Machine-learning estimates, not calculations

crystal, space group, case, theory, migration barrier [eV]
ZnS, F-43m, "N migration by the vacancy mechanism, zinc-blende, on S's site, paired with a vacancy of S, charge +1", ML-predicted DFT-r2SCAN, 2.06
diamond-cubic silicon, -, "Si-vacancy-assisted migration of Si-site Cd, neutral", estimated DFT-r2SCAN, 1.92